ML estimates for real and hypothetical materials

Ba<sub>4</sub>InGa<sub>3</sub>Ni<sub>31</sub>Ir [Pmm2]; ML-r2SCAN; bulk elastic modulus 107 GPa
Ta4Zn4CuNiPd5 [P4/mcc]; ML-r2SCAN; bulk elastic modulus 187 GPa